Estimated by a model fitted to DFT

Within ML-r2SCAN+rVV10, Cmcm ZrSi(001) on Im-3m K(111) is found to have a work of separation of 0.72 J/m2. Within ML-r2SCAN+rVV10, Ni3Se2(10-11) [R32] deposited on AuSn4(110) [Ccce] is found to have a work of separation of 0.87 J/m2. Within ML-r2SCAN+rVV10, LuMg(100) [Pm-3m] deposited on Ta2Te3(20-1) [C2/m] is found to have a work of separation of 1.69 J/m2. ScB12(110) [Fm-3m] deposited on SbI3(01-12) [R-3] was studied in ML-r2SCAN+rVV10 (remark: this method failed a lab check: work of separation), where its work of separation equals 1.31 J/m2. LaRu2(111) [Fd-3m] deposited on HfRu(100) [Pm-3m] was studied in ML-r2SCAN+rVV10, where its work of separation equals 3.37 J/m2. Ni2B(101) [I4/mcm] deposited on Nb5Si3(100) [I4/mcm] was studied in ML-r2SCAN+rVV10, where its work of separation equals 4.51 J/m2. P63/mmc AuSn(0001) on P63/mmc Pt2Si3(0001) was studied in ML-r2SCAN+rVV10, where its work of separation equals 1.6 J/m2. LuMg(100) [Pm-3m] deposited on MoTe2(0001) [P63/mmc] was studied in ML-r2SCAN+rVV10 (remark: this method failed a lab check: work of separation), where its work of separation equals 1.39 J/m2. Within ML-r2SCAN+rVV10, CoSn(10-10) [P6/mmm] deposited on GaSb(111)A [F-43m] (remark: this method failed a lab check: work of separation) is found to have a work of separation of 1.37 J/m2. Within ML-r2SCAN+rVV10, TaB2(10-12) [P6/mmm] deposited on Co2B(110) [I4/mcm] is found to have a work of separation of 4.1 J/m2. Within ML-r2SCAN+rVV10, Fm-3m ErAs(100) on Pm-3m TiRe(110) is found to have a work of separation of 2.72 J/m2. Within ML-r2SCAN+rVV10, MgSiAs2(101) [I-42d] deposited on Li2S(110) [Fm-3m] is found to have a work of separation of 0.68 J/m2. Within ML-r2SCAN+rVV10, Pm-3m BaSnO3(100) on Pmc21 AlGaN2(100) [wurtzite (11-20)] is found to have a work of separation of 2.17 J/m2. Within ML-r2SCAN+rVV10, WP2(010) [Cmc21] deposited on Nb2C(100) [Pnma] is found to have a work of separation of 4.46 J/m2. Nb5Si3(110) [I4/mcm] deposited on InGaAs2(112) [P-4m2] [zincblende (110)] was studied in ML-r2SCAN+rVV10 (remark: this method failed a lab check: work of separation), where its work of separation equals 2.55 J/m2. NdCd(110) [Pm-3m] deposited on LaPt2(110) [Fd-3m] was studied in ML-r2SCAN+rVV10, where its work of separation equals 2.8 J/m2. Within ML-r2SCAN+rVV10, Ti3Se4(10-10) [P63/m] deposited on Ni3S2(01-12) [R32] is found to have a work of separation of 2.09 J/m2. Within ML-r2SCAN+rVV10, LiAlSi(100) [F-43m] deposited on InP(100) [F-43m] is found to have a work of separation of 3.27 J/m2. Within ML-r2SCAN+rVV10, a Rh(111)/RuB2(110) stack (remark: this method has passed no lab check, and failed one on pairs that react) is found to have a work of separation of 4.53 J/m2. MgPdF6(0001) [R-3] deposited on CaCO3(0001) [R-3c] was studied in ML-r2SCAN+rVV10, where its work of separation equals 1.08 J/m2. Within ML-r2SCAN+rVV10, Ti2GaC(0001) [P63/mmc] deposited on YH2(111) [Fm-3m] is found to have a work of separation of 2.33 J/m2. Cmmm Nb5B6(010) on P63/mmc Mg(0001) was studied in ML-r2SCAN+rVV10, where its work of separation equals 2.76 J/m2. Within ML-r2SCAN+rVV10, Sc3InN(100) [Pm-3m] deposited on MgCu2(100) [Fd-3m] is found to have a work of separation of 2.56 J/m2. TaB2(10-11) [P6/mmm] deposited on Cd(10-10) [P63/mmc] was studied in ML-r2SCAN+rVV10, where its work of separation equals 1.59 J/m2.